Estimates, from a fitted model

Columns: ML-estimated C11 [GPa]; ML-estimated thermal conductivity [W/(m K)]; ML-estimated Debye temperature [kelvin]; ML-estimated formation enthalpy [eV/atom]; ML-estimated hardness [GPa]
LaCu intermetallic 65 20 170 -0.15 1.23
TmCr2Si2 190 16 425 -0.50 6.1
gadolinium titanium aluminum germanide GdTiAl₄Ge₂ 170 19 407 -0.52 4.56
Pd0.8F0.2 200 40 264 -0.39 1.41
europium titanium niobium oxide EuTi₀.₈₆Nb₀.₁₄O₃ 310 2.9 513 -3.43 10.0
Ag₂SbZn 90 29 164 -0.06 1.52
ReZn₂ intermetallic 260 23 346 -0.02 4.44
Cd₀.₉₅Ag₀.₀₅SF₀.₀₆ 80 2.2 218 -0.74 1.43
zirconium germanide Zr₃.₆Ge₀.₄ 160 7.5 278 -0.35 5.1
Ni3Ag7F13 100 1.2 228 -1.55 1.44
TiSiO₄ (titanium orthosilicate) 340 6.1 727 -3.20 15.0
Pt₀.₇Fe₀.₃ intermetallic (Fm3̄m) 300 26 284 -0.21 2.48
cadmium mercury gold fluoride CdHgAu₂F₉ 61 1.0 179 -1.48 1.88
cesium manganese fluoride Cs₅MnF₉ 41 0.78 173 -2.95 1.49
Mn3Al2Ge3S12 80 1.8 327 -0.89 3.40
yttrium dysprosium titanium oxide Y₀.₄Dy₁.₆Ti₂O₇ 340 1.8 536 -3.64 11.5